tetragonal intermetallic Sc₂Ni₂Bi (P4/mbm, no. 127) by ML-r²SCAN => largest local moment 0.225 μB
hexagonal intermetallic Ti₂Co₃Cu₃ (P6₃/mmc, no. 194) by ML-r²SCAN => largest local moment 1.39 μB
rhombohedral Th₃Mn₄Al₅In₄Ga (R3, no. 146) by ML-r²SCAN => largest local moment 3.74 μB
Sr6ZnFe2UO14 (C2) by ML-r2SCAN+U => largest local moment 3.63 μB
tetragonal Mg₃Ga₄Cu₄PdAu₃ (I4/mmm, no. 139) by ML-r²SCAN => largest local moment 0.201 μB
monoclinic Na₃Mn₂F₈ (sodium manganese fluoride) (C2/m, no. 12) by ML-r2SCAN+U+rVV10 => largest local moment 4.0 μB
tetragonal Fe₄CoB₂As (I4/mcm, no. 140) by ML-r²SCAN => largest local moment 2.43 μB
monoclinic CsCeF₄ (cesium cerium fluoride) (C2/c, no. 15) by ML-r2SCAN+U => largest local moment 0.99 μB
trigonal BaCo₂(PO₄)₂ (P3̄, no. 147) by ML-r2SCAN+U => largest local moment 2.58 μB
LiMn2In (Fm-3m) by ML-r²SCAN => largest local moment 4.1 μB
rhombohedral YSn₂IrB₂ (yttrium tin iridium boride) (R3̄m, no. 166) by ML-r²SCAN => largest local moment 0.124 μB
tetragonal intermetallic MnVIr₄Al₂ (P4/mmm, no. 123) by ML-r²SCAN => largest local moment 3.85 μB
triclinic K₄CuSeO₆ (P1̄, no. 2) by ML-r2SCAN+U => largest local moment 0.65 μB
monoclinic FeBaTe₃O₈ (C2, no. 5) by ML-r2SCAN+rVV10 => largest local moment 3.35 μB
trigonal V₂PdAg₂N (vanadium palladium silver nitride) (P3̄m1, no. 164) by ML-r²SCAN => largest local moment 0.70 μB
monoclinic MnNaSiO₅ (Cm, no. 8) by ML-r2SCAN+U => largest local moment 2.28 μB